## lanthanum (P6$_{3}$/mmc, No. 194), isolated Fe solute atom
ML-r²SCAN results
ΔH$_{sol}$ (elemental solute reference): 1.13 eV